Estimated by a model fitted to DFT

At the estimated HSE06 level, the K_Al-N_i complex in α-Al2O3 (remark: shallow levels aren't counted) shows a +1/0 thermodynamic level below the CBM of 6.64 eV.